Output of a DFT surrogate (not calculations):

When Zr59Fe41 glass is calculated with ML-r²SCAN (remark: a learned potential made the glass), the mass per unit volume is 7.0 g/cm3.
We ran ML-r2SCAN with hybrid band edges on a-TaYO4 in contact with Ge (remark: a learned potential made the glass; this method failed a lab check) and found that its conduction-band offset ΔEc (TaYO4 relative to Ge) is 2.3 eV.
When P substituting for Se in triclinic cesium tin selenide (CsSnSe3) (P-1) (at the chemical potential limit most favorable to the defect) is calculated with ML-r2SCAN+rVV10 with HSE06 band edges (remark: further charges may be stable), the defect formation energy with EF halfway between the VBM and CBM is 1.4 eV.
We ran ML-r²SCAN on a neutral Te vacancy in tetragonal BaAgTeF (P4/nmm) (tellurium-rich environment) and found that its defect formation enthalpy ΔHf is 2.3 eV.
We ran ML-r2SCAN+rVV10 on amorphous As21Te30Se12S37 (remark: a learned potential made the glass) and found that its formation energy is 0.0 eV/atom.
We ran ML-r2SCAN+rVV10 with HSE06 band edges on Zn(0001) on CaWO4(001) (scheelite structure) and found that its electron Schottky barrier is 1.0 eV.
When the TiB/3C-SiC(110) contact is calculated with ML-r²SCAN, the interfacial energy σ is 2.0 J m⁻².
We ran ML-r2SCAN+rVV10 with HSE06 band edges on a tetragonal TiAl(110)/t-HfO2(100) Schottky contact, lattice match 4 (remark: this method failed a lab check) and found that its electron Schottky barrier is 1.7 eV.